Output of a DFT surrogate for known or invented materials.

We ran ML-r2SCAN+rVV10 with HSE06 band edges on titanium nitride (001) deposited on lithium carbonate (001) (zabuyelite structure) and found that its Schottky barrier height for electrons is 2.00 eV.
We ran ML-DD-RSH-CAM on a lithium-on-zinc substitution in ordered Mg0.5Zn0.5Se0.5S0.5 (space group #160) (remark: further charges may be stable) and found that its acceptor ionization energy (-/0) is 0.65 eV.
We ran ML-HSE06 hybrid DFT on FrEu2F8 (space group #12) and found that its predicted band gap is 0.00 eV.
We ran ML-HSE06 hybrid DFT on O on Sc's site in ScGa3O6 (space group P1) (remark: further charges may be stable) and found that its acceptor ionization energy (-/0) is 2.35 eV.
We ran ML-r2SCAN meta-GGA on La7Sc4Si7Ir3Pd7 (space group #99) and found that its bulk elastic modulus is 97 GPa.
When a tetragonal molybdenum dioxide (100)/rhombohedral neodymium aluminate (11-20) stack is calculated with ML-r2SCAN+rVV10 with HSE06 band edges (remark: this method failed a lab check; 4f levels left out), the Schottky barrier height for electrons is 2.37 eV.
We ran an ML model of a dielectric-dependent hybrid with spin–orbit coupling on the junction between La0.5Y0.5Al0.25Sc0.75O3 and lanthanum gallate, (001) orientation, at the in-plane lattice constant of La0.5Y0.5Al0.5Sc0.5O3 (remark: this method failed a lab check) and found that its conduction band step from La0.5Y0.5Al0.25Sc0.75O3 to LaGaO3 is -0.79 eV.
We ran ML-r2SCAN meta-GGA on YZrO2N (space group Pmm2) and found that its electronic contribution to the dielectric constant from r2SCAN is 5.27.
We ran ML-r2SCAN with HSE06 band edges on CrB2 on InP(110) (remark: this method failed a lab check) and found that its Schottky barrier height for electrons is 0.21 eV.
When the (100) surface of BeS (space group P4/nnc) is calculated with ML-r2SCAN meta-GGA, the surface energy γ is 0.49 J m⁻².
We ran ML-r2SCAN meta-GGA on LaHo2Nb3 (space group P4/mmm) and found that its bulk elastic modulus is 65 GPa.
We ran ML-r2SCAN meta-GGA on a Si2BAs(010) slab (space group #33) and found that its IP is 4.95 eV.
We ran ML-r2SCAN+rVV10 on amorphous C47H53 at 1.718 g/cm³ (remark: a learned potential made the glass) and found that its Young's modulus E is 88 GPa.
When CaAu2NbGe (space group #44) is calculated with ML-r2SCAN meta-GGA, the formation energy per atom is -0.45 eV/atom.
We ran ML-r2SCAN meta-GGA on BaCu2Al3 (space group #12) (remark: without LO-TO splitting) and found that its highest phonon wavenumber at q = 0 (without LO–TO splitting) is 331 cm^-1.
When a K3Sr2PaO6(100) slab (space group #12) is calculated with ML-r2SCAN meta-GGA, the IP is 3.22 eV.